# Learned estimates of DFT results for materials that may not exist (not first-principles results)

palladium ruthenium silicide (Pd12Ru6Si) (R-3), (11-26) surface by ML-RPBE → RPBE-calculated hydrogen adsorption energy ΔE_H* -0.5 eV
V2O5 (001) on top of YNi2 (111) by ML-r2SCAN+rVV10 (remark: this method failed a lab check) → work of separation 4.7 J/m2